The (010) surface of Cs4SrMg3Sb4O12 in P-1 was studied in ML-r2SCAN+rVV10, where its IP equals 4.03 eV. a (110)-oriented Bi2CuBO10Te2 surface in P-1 was studied in ML-DFT (r2SCAN), where its IP equals 4.98 eV. The (10-1) surface of Cu2Ta4O11 in C2/c was studied in ML-DFT (r2SCAN), where its IP equals 5.72 eV. Within ML-DFT (r2SCAN), the (0001) surface of NaAg2GaAl2O6 in R-3m is found to have an IP of 2.82 eV. Within ML-r2SCAN+rVV10, the (001) surface of BeTiN2 in P4/nmm is found to have an IP of 4.87 eV. Within ML-r2SCAN+U+rVV10, a (001)-oriented Mo3Cs4O8 surface in C2 is found to have an IP of 1.86 eV. a (0001)-oriented Bi2CdCs4 surface in R-3m was studied in ML-r2SCAN+rVV10, where its IP equals 2.40 eV. a (010)-oriented Ti2CaSrO6 surface in Pmc21 was studied in ML-DFT (r2SCAN), where its IP equals 6.36 eV. a (10-13)-oriented Bi2LaTe4I surface in P3m1 was studied in ML-DFT (r2SCAN), where its IP equals 5.46 eV. a (10-1)-oriented K2Si7As6 surface in C2/m was studied in ML-r2SCAN+rVV10, where its IP equals 4.02 eV. a (001)-oriented FeCuSr2O3Se surface in P4/nmm was studied in ML-DFT (r2SCAN), where its IP equals 3.85 eV. Within ML-DFT (r2SCAN), a (01-12)-oriented Ba3NaSbO6 surface in R-3c is found to have an IP of 3.19 eV. a (100)-oriented TlHIF7 surface in P-1 was studied in ML-DFT (r2SCAN), where its IP equals 8.30 eV. Within ML-DFT (r2SCAN), a (01-11)-oriented Ag2CaSe2 surface in P-3m1 is found to have an IP of 4.87 eV. Within ML-r2SCAN+rVV10, the (010) surface of Sr2B6O11 in P2/c is found to have an IP of 6.33 eV. Within ML-DFT (r2SCAN), a (010)-oriented SnMgCuLiS4 surface in Pc is found to have an IP of 5.33 eV. Within ML-DFT (r2SCAN), a (010)-oriented RuBiSe surface in P21/c is found to have an IP of 4.63 eV. Within ML-r2SCAN+rVV10, a (100)-oriented BeCa3O4 surface in I4/mmm is found to have an IP of 4.09 eV. a (11-22)-oriented TaCsTeO6 surface in P312 was studied in ML-DFT (r2SCAN), where its IP equals 6.47 eV. a (101)-oriented SmHCl2 surface in P4/nbm was studied in ML-r2SCAN+rVV10 (remark: 4f levels left out), where its IP equals 7.14 eV. Within ML-r2SCAN+rVV10, the (10-1) surface of K6AlSb3 in P21/m is found to have an IP of 2.22 eV. The (0001) face of dilithium oxide (Li2O) in P63/mmc was studied in ML-r2SCAN+rVV10, where its IP equals 3.59 eV. The (100) surface of CsSiON in P212121 was studied in ML-DFT (r2SCAN), where its IP equals 2.47 eV. a (10-1)-oriented PrSiS3 surface in P21/c was studied in ML-r2SCAN+rVV10 (remark: 4f levels left out), where its IP equals 5.49 eV. a (107)-oriented Sn9IrLiK4 surface in I4mm was studied in ML-DFT (r2SCAN), where its IP equals 3.39 eV. a (130)-oriented AlZnKSe3 surface in Cmcm was studied in ML-DFT (r2SCAN), where its IP equals 5.18 eV. Within ML-r2SCAN+rVV10, a (010)-oriented FeCsSe2 surface in C2/c is found to have an IP of 4.19 eV. The (100) face of palladium(II) sulfite (PdSO3) in P21/m was studied in ML-r2SCAN+rVV10, where its IP equals 6.20 eV. The (0001) surface of MgIn2Te4 in R-3m was studied in ML-r2SCAN+rVV10, where its IP equals 4.95 eV. The (01-1) surface of Cu4CdZnP16 in P-1 was studied in ML-r2SCAN+rVV10, where its IP equals 4.91 eV. Within ML-DFT (r2SCAN), a (110)-oriented CoLiK2H6 surface in Fm-3m is found to have an IP of 3.99 eV. Within ML-DFT (r2SCAN), a (11-20)-oriented Be7CuO8 surface in P3m1 is found to have an IP of 5.75 eV.